ML-DFT (r2SCAN) predicts that the L12 Fe3Ge (110) surface has a surface formation energy of 2.00 J m-2. ML-r²SCAN+rVV10 with HSE06 band edges gives the PbS (100) [Fm-3m]/PtO2 (100) [Pnnm] interface a valence band offset of PbS with respect to PtO2 of 1.05 eV. ML-r²SCAN with HSE06 band edges gives the YAu–Ge (100) interface (remark: this method failed a lab check) an electron Schottky barrier of 0.22 eV. ML-r²SCAN with HSE06 band edges predicts that fluorine on the sulfur site in tetragonal S2Si (I-42d) (remark: further charges may be stable) has a (1+/0) donor level above the valence band of 2.13 eV. ML-r²SCAN+rVV10 predicts that La4PNSe2 (P2/m) has a Drude plasma energy ħΩ_p of 3.13 eV. ML-hybrid DFT (HSE06) predicts that hexagonal B9Ba3O18Sc (P63/m) has an electronic dielectric constant of 2.74. ML-DFT (r2SCAN) gives orthorhombic Al3Cl5F10Na6 (Imma) a low-frequency dielectric constant of 6.10. ML-r²SCAN, quasi-harmonic to first order predicts that orthorhombic O3SrZn2 (Cmc21) has a r²SCAN orientation-averaged coefficient of linear thermal expansion at room temperature of 5.4 ppm/°C. ML-r²SCAN+rVV10 gives a neutral selenium monovacancy in hexagonal AsSe3Ta3 (P63/m) (Se-rich regime) a formation energy of 3.80 eV. ML-r²SCAN+rVV10 predicts that rhombohedral Cd2Cl9MgRb3 (R32) has a predicted electronic band gap of 3.74 eV. ML-r²SCAN+rVV10 predicts that orthorhombic CoPaRbS3 (Cmcm) (remark: without LO-TO splitting) has a highest Γ-point phonon frequency of 351 1/cm. ML-DFT (r2SCAN) gives tetragonal CaGe6Pt (P4/mmm) a Drude plasma energy ħΩ_p of 4.45 eV.